Predictions of a model fitted to DFT for known or invented materials (not first-principles results):

Q: What does ML-r2SCAN+rVV10 give for Fr2ZnTe2 (Ibam)?
A: The predicted band gap is 2.31 eV.

Q: What does ML-HSE06 + SOC give for the In$_{0.75}$Al$_{0.25}$As/In$_{0.625}$Al$_{0.375}$As heterojunction on a (001) GaSb substrate (remark: this method failed a lab check)?
A: The hole barrier from the first layer into the second is 0.02 eV.

Q: What does an ML model of a dielectric-dependent hybrid + SOC give for the Sr$_{0.5}$Ca$_{0.5}$SnO$_{3}$/BaZrO$_{3}$ heterojunction on a (001) La$_{0.5}$Y$_{0.5}$Al$_{0.25}$Lu$_{0.75}$O$_{3}$ substrate (remark: this method failed a lab check)?
A: The electron barrier from the first layer into the second is 1.08 eV.

Q: What does ML-r2SCAN give for a-Fe-B-P (17 at.% B and 14 at.% P, balance Fe) (remark: a learned potential made the glass)?
A: The density is 6.96 g/cm³.

Q: What does ML-r2SCAN give for the (10-11) surface of ZrRuPt2F12 (R-3)?
A: The surface energy is 0.49 J/m2.

Q: What does ML-r2SCAN give for a neutral Sb monovacancy (VSb) in tetragonal Hf$_{2}$Sb (P4$_{2}$/mnm) (μ_Sb at the Sb-rich limit)?
A: The formation energy is 3.75 eV.

Task: estimate the ML-r2SCAN+rVV10 with HSE06 band edges result for Rb$_{2}$Te(111) [Fm$\bar{3}$m] grown on TaON(11$\bar{1}$) [P2$_{1}$/c].
Answer: valence offset (film less substrate) 2.14 eV

Task: estimate the ML-r2SCAN+U result for the (11$\bar{1}$) surface of monoclinic Bi$_{5}$FeTi$_{3}$O$_{15}$ (C2/c).
Answer: ionization potential 5.59 eV